Compound & Space group & Case & Method & Remark & Result \\
\hline
Rh3Se8 on O-terminated diamond(001) & - & - & ML-r²SCAN with HSE06 band edges & this method failed a lab check & electron barrier height 2.6 eV \\
Pt$_2$Si(101)/GdTaO$_4$(001) Schottky contact & - & - & ML-r²SCAN+rVV10 with HSE06 band edges & this method failed a lab check; 4f levels left out & electron barrier height 1.5 eV \\
Mg$_4$Ga$_7$FeO$_{16}$ & P1 & - & ML-DD-r²SCANH & - & estimated bandgap 5.2 eV \\
silver zinc phosphate & Pna2$_1$ & O$_{Zn}$ & ML-r²SCAN with HSE06 band edges & further charges may be stable & charge-state transition level (+1/0) referenced to the VBM 0.7 eV \\